Ca3La9Cu4O4 (P4mm)
functional: ML-r2SCAN+rVV10
shear modulus: 26.5 GPa

Sr2InO3Br (P4/nmm)
functional: ML-r2SCAN+rVV10
shear modulus: 33.1 GPa